| formula | symmetry | system | functional | remark | defect formation energy at mid-gap [eV] |
|---|---|---|---|---|---|
| rhombohedral YSb<sub>3</sub>Te<sub>6</sub> | R-3m | interstitial Sb, at the chemical potential limit most favorable to the defect | ML-r2SCAN+rVV10 with HSE06 band edges | further charges may be stable | 1.57 |